These calculated values have been blurred a little, so none is exact

HfO2 (space group Pca21), Al on Hf's site next to N on O's site; approximate hybrid DFT (HSE06) (remark: Al_Hf–N_O(+4) has rearranged away from the named sites); transition level below conduction band (+4/+3) 5.12 eV